# Surrogate-model predictions for known or invented materials

Hf1 P2 Zr2 [#127], (221)-oriented surface; ML-RPBE; adsorption energy of H by RPBE: -1.2 eV
Ni2 Ta1 Te3 [#11], (011)-oriented surface; an ML model of the study of adsorption in HSE06+D4 (starting from r2SCAN's structures); adsorption energy of S by HSE06+D4: 0.2 eV
TbPtPb [P-62m], (11-21) surface; ML-r2SCAN; adsorption energy of S by r2SCAN: -2.2 eV
Ge3 La3 Pt2 [#63], (001)-oriented surface; an ML model of the study of adsorption in HSE06 (starting from r2SCAN's structures); adsorption energy of OH by HSE06: -1.6 eV
Cr2 Ho7 Si3 [#2], (20-1)-oriented surface; an ML model of the study of adsorption in HSE06 (starting from r2SCAN's structures); adsorption energy of H2O by HSE06: -1.0 eV
Cu1 Fe1 U1 [#74], (010)-oriented surface; ML-r2SCAN; adsorption energy of H by r2SCAN: -0.7 eV
Co3 Ga3 Zn1 [#25], (001)-oriented surface; ML-r2SCAN; adsorption energy of F by r2SCAN: -0.7 eV
Ga2 Ge1 Ni2 [#164], (0001)-oriented surface; ML-RPBE; adsorption energy of CO by RPBE: -0.8 eV
Cu1 Fe6 La2 [#225], (111)-oriented surface; an ML model of the study of adsorption in HSE06+D4 (starting from r2SCAN's structures); adsorption energy of H by HSE06+D4: -0.9 eV
LaRh3Cu6 [Cmcm], (001) surface; ML-RPBE; adsorption energy of H by RPBE: -0.5 eV
As1 Co1 Hf1 [#62], (010)-oriented surface; ML-RPBE; adsorption energy of CO by RPBE: -2.1 eV
Cu3 S4 Sb1 [#121], (102)-oriented surface; an ML model of the study of adsorption in HSE06+D4 (starting from r2SCAN's structures); adsorption energy of H by HSE06+D4: -0.6 eV
GdNb3Bi7Au3O24 [P-1], (100) surface; an ML model of the study of adsorption in HSE06 (starting from r2SCAN's structures); adsorption energy of CO by HSE06: -0.5 eV
chromium dioxide [#136], (101)-oriented surface; ML-RPBE; adsorption energy of H by RPBE: -1.1 eV
MgZn2-type YRe2, (10-14)-oriented surface; ML-RPBE; adsorption energy of H by RPBE: -0.9 eV
BaIn4Co6Sn6Ge3 [P-3m1], (10-13) surface; an ML model of the study of adsorption in HSE06+D4 (starting from r2SCAN's structures); adsorption energy of NH3 by HSE06+D4: -1.1 eV
vanadium phosphide [#129], (001)-oriented surface; an ML model of the study of adsorption in HSE06+D4 (starting from r2SCAN's structures); adsorption energy of N by HSE06+D4: -0.2 eV
Y2Zr2ZnRe4Os4Au [C2], (100) surface; an ML model of the study of adsorption in HSE06 (starting from r2SCAN's structures); adsorption energy of CO by HSE06: -2.5 eV
C1 Ga1 Mn1 Mo1 [#166], (10-17)-oriented surface; an ML model of the study of adsorption in HSE06+D4 (starting from r2SCAN's structures); adsorption energy of S by HSE06+D4: -1.9 eV
Ho4RhIn [F-43m], (111) surface; an ML model of the study of adsorption in HSE06 (starting from r2SCAN's structures); adsorption energy of N by HSE06: -2.8 eV
Ba1 Mg2 Zn1 [#63], (130)-oriented surface; ML-RPBE; adsorption energy of H by RPBE: -0.3 eV
Au3 Te1 Y5 [#129], (001)-oriented surface; ML-r2SCAN; adsorption energy of N by r2SCAN: -1.5 eV
As1 Na1 S2 [#166], (10-11)-oriented surface; ML-RPBE; adsorption energy of C by RPBE: 4.5 eV
In1 Pt2 Sc1 Sr1 [#119], (114)-oriented surface; ML-r2SCAN; adsorption energy of H by r2SCAN: -0.5 eV
Ni1 Zn1 Zr1 [#63], (130)-oriented surface; an ML model of the study of adsorption in HSE06+D4 (starting from r2SCAN's structures); adsorption energy of H by HSE06+D4: -1.0 eV
Ca1 Ge1 Rh2 [#194], (10-12)-oriented surface; ML-RPBE; adsorption energy of H by RPBE: -0.6 eV
Cu3 In1 [#59], (001)-oriented surface; an ML model of the study of adsorption in HSE06 (starting from r2SCAN's structures); adsorption energy of CO by HSE06: -0.6 eV
MgMn2O4 [I41/amd], (001) surface; ML-RPBE; adsorption energy of O by RPBE: 2.0 eV
Bi1 Ga1 V6 [#200], (210)-oriented surface; ML-RPBE; adsorption energy of Cl by RPBE: -2.2 eV
Ba1 Ga1 Pd1 Sr1 [#147], (10-11)-oriented surface; ML-RPBE; adsorption energy of N by RPBE: -0.3 eV
Ag3 La1 Sn2 [#191], (21-30)-oriented surface; an ML model of the study of adsorption in HSE06 (starting from r2SCAN's structures); adsorption energy of OH by HSE06: -1.2 eV
Al3 Sn1 Y4 [#25], (021)-oriented surface; ML-RPBE; adsorption energy of H by RPBE: -0.7 eV